# Machine-learning estimates for known or invented materials

With ML-r2SCAN with HSE06 band edges, we obtain for Al on Si's site in Gd2Si2O7 (space group C2/m) (remark: further charges may be stable) a transition level above valence band (0/-1) of 1.2 eV.

Calculations on the Sb(01-12)/ML MoTe$_2$ contact with ML-r2SCAN+rVV10 with HSE06 band edges (remark: this method failed a lab check) yield an electron barrier of 0.5 eV.

With ML-r2SCAN+rVV10, we obtain for amorphous Si19Se50Te31 (remark: a learned potential made the glass) a Young's modulus of 14 GPa.

With ML-HSE06 + spin-orbit coupling, we obtain for the interface of In$_{0.0625}$Al$_{0.0625}$Ga$_{0.875}$As with GaAs grown on In$_{0.375}$Al$_{0.625}$As(001) (remark: this method failed a lab check) an electron barrier from the first layer into the second of 0.0 eV.

Calculations on FeGa2GeO6 (space group C2/c) (at 300 K) with ML-r2SCAN+U yield an isotopically pure lattice thermal conductivity of 15 W/(m K).

With ML-G0W0 with spin-orbit coupling, we obtain for Bi$_3$SbS$_6$ (space group R-3m) a predicted band gap of 0.8 eV.

With ML-DFT-r2SCAN, we obtain for YbMgAs2S2 (space group Pnma) a shear modulus of 31 GPa.

With an ML model of a learned potential, we obtain for a-(TiO$_2$)$_{0.812}$(SiO$_2$)$_{0.173}$(Y$_2$O$_3$)$_{0.015}$ a density of 3.9 g/cm³.

Calculations on the interface of La$_{0.5}$Bi$_{0.5}$Ga$_{0.5}$Y$_{0.5}$O$_3$ with CaHfO$_3$ grown on BiInO$_3$(001) with an ML model of a dielectric-dependent hybrid + spin-orbit coupling (remark: this method failed a lab check) yield a hole barrier from the first layer into the second of 0.9 eV.

With ML-DFT-r2SCAN, we obtain for a-HfSiO$_4$ covered by Hf$_3$Ti, interfacial oxygen 7 nm⁻² (remark: a learned potential made the glass) a unrelaxed work of separation of 2.1 J/m².

With ML-r2SCAN+rVV10, we obtain for a-(TiO$_2$)$_{0.697}$(HfO$_2$)$_{0.277}$(La$_2$O$_3$)$_{0.026}$ (remark: a learned potential made the glass) a formation energy of -3.5 eV/atom.

Calculations on Ge$_2$BP (space group P3m1) with ML-DFT-r2SCAN (remark: without LO-TO splitting) yield a top optical phonon of 680 cm⁻¹.

With ML-r2SCAN+rVV10, we obtain for a dilute Zn impurity in Bi (bismuth) (space group R-3m) a heat of solution from its element of 0.9 eV.

With ML-DFT-r2SCAN, we obtain for α-Ga$_2$O$_3$(11-20) covered by α-FeSi$_2$ an interface energy of -2.0 J/m².

Calculations on Y$_5$PdAg$_4$ (space group P4/mmm) with ML-DFT-r2SCAN yield an energy of formation of -0.4 eV per atom.

Calculations on CdS(10-10) covered by ScRh$_3$ with ML-DFT-r2SCAN yield an interface energy of -0.2 J/m².

Calculations on a dilute Au impurity in body-centered cubic tantalum with ML-DFT-r2SCAN yield a heat of solution from its element of -0.4 eV.

With ML-DFT-r2SCAN, we obtain for LaZn5 on Ga2AsSb(001) an interface energy of 0.1 J/m².

Calculations on the $\mathrm{Zn_{Ag}}$ defect in AgZn$_3$AlS$_5$ (space group P1) with ML-r2SCAN with HSE06 band edges (remark: further charges may be stable) yield a transition level above valence band (+1/0) of 3.1 eV.

With ML-DFT-r2SCAN, we obtain for a dilute Ru solute in Ti (space group P6/mmm) a heat of solution from its element of -0.4 eV.

Calculations on a-(In$_2$O$_3$)$_{0.325}$(ZnO)$_{0.45}$(HfO$_2$)$_{0.225}$ with ML-r2SCAN+rVV10 (remark: a learned potential made the glass) yield a formation energy of -2.1 eV/atom.

With ML-DFT-r2SCAN, we obtain for (W,V)O$_x$-inserted amorphous SiO$_2$/HfO$_2$ (inserted cations: 75% W, 25% V) (remark: a learned potential made the glass; this method failed a lab check; the HfO2 is largely crystalline) a threshold shift of -0.21 V.

With ML-r2SCAN+rVV10, we obtain for Sc$_5$Se$_6$ (space group I4$_1$/amd) a predicted band gap of 0.0 eV.

With ML-r2SCAN+U, we obtain for the (01-15) facet of Cs$_2$Ni$_3$PdF$_{12}$ (space group R-3m) a surface energy of 0.6 J/m².

With ML-r2SCAN+rVV10, we obtain for Cr$_3$OsO$_6$F$_2$ (space group Immm) an energy of formation of -2.2 eV per atom.

Calculations on PaHfTc$_2$ (space group Fm-3m) with ML-r2SCAN+rVV10 yield a predicted band gap of 0.0 eV.

With ML-r2SCAN+rVV10, we obtain for CsKMg$_2$Bi$_2$ (space group P4mm) a predicted band gap of 0.8 eV.

With ML-r2SCAN+rVV10, we obtain for the (100) facet of Tm$_4$BaS$_3$ (space group Cmmm) a surface energy of 0.8 J/m².

With ML-RPBE, we obtain for the (11-1) facet of FePt$_4$ (space group Cm) an adsorption energy of H by RPBE of -0.4 eV.

Calculations on CaZr$_4$O$_9$ (space group C2/m) with ML-HSE06 with spin-orbit coupling where it matters, over all directions yield a mean electron mass of 1.2 electron masses.

Calculations on ScTh$_3$P$_2$O$_3$N (space group Imm2) with ML-PBEsol+U yield a static permittivity of 30.

With ML-DFT-r2SCAN, we obtain for MnZn$_2$ (space group I4/mcm) a predicted band gap of 0.0 eV.